According to ML-r2SCAN meta-GGA, tetragonal Rh7GeAu2 (I4/mmm) has a plasma frequency of 4.33 eV.

According to ML-r2SCAN meta-GGA, trigonal ordered Hf0.25Zr0.75Al (P3m1) has a plasma frequency of 2.93 eV.